Machine-learning estimates, not calculations

According to ML-predicted r2SCAN+rVV10, a CrB-type TaB (001)/orthorhombic Nb₃B₄ (101) junction has a work of separation of 4.68 J/m².
At the ML-predicted r2SCAN+rVV10 level, a tetragonal Ta₂B (001)/rock-salt NiO (100) junction (remark: this method failed a lab check: work of separation) shows a work of separation of 2.01 J/m².
At the ML-predicted r2SCAN+rVV10 level, a bcc Na (100)/rhombohedral NaInSe₂ (101̄4) junction (remark: this method failed a lab check: work of separation) shows a work of separation of 0.69 J/m².
According to ML-predicted r2SCAN+rVV10, Pm-3m YB6(110) on P63/mmc Cr2AlC(10-10) has a work of separation of 2.35 J/m².
At the ML-predicted r2SCAN+rVV10 level, a hexagonal AlB₂ (0001)/cubic RuAl (110) junction shows a work of separation of 4.51 J/m².
At the ML-predicted r2SCAN+rVV10 level, Ag (001) on top of KCl (001) (rock salt structure) (remark: this method failed a lab check: a work of adhesion's change between two substrates) shows a work of separation of 0.36 J/m².
According to ML-predicted r2SCAN+rVV10, R32 Ni3Se2(10-11) on I4/mmm Rb2HgO2(001) (remark: this method failed a lab check: work of separation) has a work of separation of 0.32 J/m².
According to ML-predicted r2SCAN+rVV10, Pm-3m PrMg(100) on F-43m GaP(111)A (remark: this method failed a lab check: work of separation) has a work of separation of 2.39 J/m².
At the ML-predicted r2SCAN+rVV10 level, a hexagonal Cd (101̄0)/hexagonal Nb₂AlC (0001) junction shows a work of separation of 3.45 J/m².
At the ML-predicted r2SCAN+rVV10 level, Cmcm TaB(001) on Pbcn FeAl3Si2(110) shows a work of separation of 4.05 J/m².
At the ML-predicted r2SCAN+rVV10 level, a hexagonal Hf₅Ge₃ (101̄0)/hexagonal Nb₂AlC (101̄0) junction shows a work of separation of 3.6 J/m².
At the ML-predicted r2SCAN+rVV10 level, Fm-3m Au(111) on Pmmn Ag3Sn(001) shows a work of separation of 1.84 J/m².
According to ML-predicted r2SCAN+rVV10, P-3m1 SnS2(0001) on P-3m1 SnSe2(0001) has a work of separation of 0.26 J/m².
At the ML-predicted r2SCAN+rVV10 level, Pm-3m TmMg(100) on I-42d AgGaTe2(110) (remark: this method failed a lab check: work of separation) shows a work of separation of 2.3 J/m².
At the ML-predicted r2SCAN+rVV10 level, an orthorhombic Ta₅B₆ (010)/tetragonal MgH₂ (110) junction (remark: this method failed a lab check: work of separation) shows a work of separation of 1.79 J/m².
At the ML-predicted r2SCAN+rVV10 level, a cubic RuSi (110)/cubic LiBr (110) junction shows a work of separation of 0.44 J/m².